Please note that all values here are machine-learned estimates of the indicated method's results, not actual calculations or measurements. Some random noise has been added.

This section concerns the Ni(111)/Hf-ended SrHfO3(101) (orthorhombic perovskite structure) boundary decorated with F at a coverage of 0.39 ML (remark: not checked against measurements), whose relaxed interfacial work of separation in ML-estimated r2SCAN is about 1.0 J/m2.
Next is Pb-ended tetragonal perovskite-type PbTiO3(100) coated with Pb(111), with 13.5 F atoms per square nanometre at the boundary (remark: this method failed a lab check: a work of adhesion's change between two substrates), where ML-estimated r2SCAN+rVV10 puts the relaxed separation work (lower of the values for leaving the impurity on the film or on the substrate) at about 0.25 J/m2.
Note on the Sb(0001)/W2B(101) (CuAl2 structure) interface with a sheet density of 9.9e14 F atoms per cm² (remark: this method has passed no lab check, and failed one on pairs that react): film-substrate work of separation (including relaxation, with the impurity remaining on the surface where it is more stable) with ML-estimated r2SCAN+rVV10 is 0.28 J/m².
This section concerns the interface between TiN(001) and anti-CdI2-type Ta2C(01-11) containing H impurities at 4.8e14 cm⁻² (remark: not checked against measurements), whose work of separation (relaxed separated slabs minus the joined interface, per unit area, with the impurity on its preferred side) in ML-estimated r2SCAN is about 1.4 J/m2.
The table lists the ML-estimated r2SCAN relaxed work of separation (impurity left on the energetically preferred surface) for the interface between Au(111) and X2 oxyorthosilicate-type Y2SiO5(-111) containing 2.6 N atoms per square nanometre (remark: not checked against measurements) as about 0.3 J/m2.
[ML-estimated r2SCAN] The film-substrate work of separation (including relaxation, with the impurity remaining on the surface where it is more stable) for Ir(111) on polar orthorhombic hafnia-type HfO2(110) with 13.7 atoms/nm² of Zr trapped beneath the film (remark: not checked against measurements) is 2.5 J/m2.
In ML-estimated r2SCAN+rVV10, the relaxed film-substrate work of separation associated with the Au(001)/IrSi(011) (MnP structure) interface after the addition of Ti at 0.64 monolayer coverage (remark: this method has passed no lab check, and failed one on pairs that react) is 4.0 J/m2.
For reference, the ML-estimated r2SCAN+rVV10 work of adhesion (energy per area to part the interface into relaxed surfaces, leaving the impurity where the energy is lower) for an overlayer of Pd(001) on TaN-ended tungsten carbide-type TaN(10-11) with Al impurities at 5.6e14 cm⁻² at the buried interface (remark: this method has passed no lab check, and failed one on pairs that react) is 3.4 J/m2.
If you need the separation energy per unit area (after relaxation, impurity kept on the side that minimizes the energy) for an interface holding Zr at an areal density of 13.0 nm^-2 between Rh(111) and lithiophosphate-type Li3PO4(110) (remark: this method failed a lab check: a work of adhesion's change between two substrates), ML-estimated r2SCAN+rVV10 gives 0.9 J/m².
ML-estimated r2SCAN relaxed film-substrate work of separation for the Na(110)-on-TiO2-ended cubic perovskite-type SrTiO3(001) interface carrying H at an areal density of 5.8 nm^-2 (remark: not checked against measurements): 1.3 J/m2.
The ML-estimated r2SCAN+rVV10 number for the relaxed separation work (lower of the values for leaving the impurity on the film or on the substrate) of Au(111) on IrO2(110) (rutile structure) with 13.3 atoms of F per square nanometre trapped beneath the film (remark: this method has passed no lab check, and failed one on pairs that react) is 2.12 J/m².
Turning to the Cu(111)/N-ended tungsten carbide-type TaN(10-12) stack with Ti at a dose of 1.9e14 cm^-2 between the layers (remark: not checked against measurements), the ML-estimated r2SCAN relaxed work of separation amounts to about 1.8 J/m2.
Applied to Au(111) on C40-type TaSi2(10-11) with 5.4e14 Cl atoms per square centimetre where the two meet (remark: not checked against measurements), ML-estimated r2SCAN gives the impurity-modified work of separation as 0.2 J/m².
